{"compound": "Al2Sr3P4", "space_group": "C2/c", "system": "V_P center", "method": "ML-DD-RSH-CAM", "remark": "further charges may be stable", "(0/+) donor level above the valence band [eV]": 1.60}
{"compound": "Ag2BeSiS4", "space_group": "I-4", "system": "Be on Si's site", "method": "ML-DD-RSH-CAM", "remark": "further charges may be stable", "(0/+) donor level above the valence band [eV]": 0.45}
{"compound": "Na3PO4", "space_group": "P213", "system": "C on O's site", "method": "ML-HSE", "remark": "further charges may be stable", "(0/+) donor level above the valence band [eV]": 2.93}
{"compound": "HfBa3F10", "space_group": "Cmcm", "system": "Sm_Ba center", "method": "ML-HSE", "remark": "further charges may be stable; 4f levels left out", "(0/+) donor level above the valence band [eV]": 8.21}
{"compound": "SnMgAg2S4", "space_group": "I-42m", "system": "As_Sn center", "method": "ML-r2SCAN+rVV10 with HSE06 band edges", "remark": "further charges may be stable", "(0/+) donor level above the valence band [eV]": 1.03}
{"compound": "PtZnMg14O16", "space_group": "Pmmm", "system": "Pt_i center", "method": "ML-HSE", "remark": "further charges may be stable", "(0/+) donor level above the valence band [eV]": 1.41}
{"compound": "NaAlO2", "space_group": "P21/c", "system": "B on Al's site", "method": "ML-PBE0", "remark": "further charges may be stable", "(0/+) donor level above the valence band [eV]": 1.63}
{"compound": "CeSb7Te12", "space_group": "C2/m", "system": "Ce_i center", "method": "ML-r2SCAN+rVV10 with HSE06 band edges", "remark": "further charges may be stable", "(0/+) donor level above the valence band [eV]": 0.59}
{"compound": "SI2O6", "space_group": "C2/c", "system": "Li_i center", "method": "ML-r2SCAN+rVV10 with HSE06 band edges", "remark": "further charges may be stable", "(0/+) donor level above the valence band [eV]": 2.20}
{"compound": "HgBeSe2", "space_group": "P3m1", "system": "Se_Hg center", "method": "ML-HSE", "remark": "further charges may be stable", "(0/+) donor level above the valence band [eV]": 0.28}
{"compound": "Hg8Cd21Mg3S32", "space_group": "Immm", "system": "Ni_Cd center", "method": "ML-r2SCAN with HSE06 band edges", "remark": "further charges may be stable", "(0/+) donor level above the valence band [eV]": 0.39}
{"compound": "AgLaTe2", "space_group": "I4/mmm", "system": "Te_i center", "method": "ML-DD-RSH-CAM", "remark": "further charges may be stable", "(0/+) donor level above the valence band [eV]": 0.28}
{"compound": "Ca2HgTe3", "space_group": "Cc", "system": "Te_Ca center", "method": "ML-HSE", "remark": "further charges may be stable", "(0/+) donor level above the valence band [eV]": 0.71}
{"compound": "alphaII-VO5P", "system": "N_O center", "method": "ML-r2SCAN+rVV10 with HSE06 band edges", "remark": "further charges may be stable", "(0/+) donor level above the valence band [eV]": 0.86}
{"compound": "Al2SrC2", "space_group": "Fddd", "system": "V_Al center", "method": "ML-r2SCAN with HSE06 band edges", "remark": "further charges may be stable", "(0/+) donor level above the valence band [eV]": 0.91}
{"compound": "Lu2O3", "space_group": "Ia-3", "system": "interstitial Lu", "method": "ML-HSE", "remark": "further charges may be stable", "(0/+) donor level above the valence band [eV]": 5.06}
{"compound": "NbI3", "space_group": "P21/m", "system": "V_I center", "method": "ML-r2SCAN+rVV10 with HSE06 band edges", "remark": "further charges may be stable", "(0/+) donor level above the valence band [eV]": 0.49}
{"compound": "WScB4", "space_group": "Pbam", "system": "V_B center", "method": "ML-HSE", "remark": "further charges may be stable", "(0/+) donor level above the valence band [eV]": 0.24}
{"compound": "rock salt NaH", "system": "Dy_Na center", "method": "ML-r2SCAN+rVV10 with HSE06 band edges", "remark": "further charges may be stable; 4f levels left out", "(0/+) donor level above the valence band [eV]": 4.11}
{"compound": "OsCa2K2O6", "space_group": "C2/m", "system": "Ca_K center", "method": "ML-r2SCAN with HSE06 band edges", "remark": "further charges may be stable", "(0/+) donor level above the valence band [eV]": 1.52}
{"compound": "Sn3Ba4O10", "space_group": "I4/mmm", "system": "H_i center", "method": "ML-DD-RSH-CAM", "remark": "further charges may be stable", "(0/+) donor level above the valence band [eV]": 4.36}
{"compound": "Cu2CaS2", "space_group": "P-3m1", "system": "La_Cu center", "method": "ML-HSE", "remark": "further charges may be stable", "(0/+) donor level above the valence band [eV]": 2.01}
{"compound": "MoSeS", "space_group": "P63mc", "system": "Cl_Se center", "method": "ML-DD-RSH-CAM", "remark": "further charges may be stable", "(0/+) donor level above the valence band [eV]": 0.89}
{"compound": "CdP2", "space_group": "P43212", "system": "Bi_P center", "method": "ML-DD-RSH-CAM", "remark": "further charges may be stable", "(0/+) donor level above the valence band [eV]": 0.21}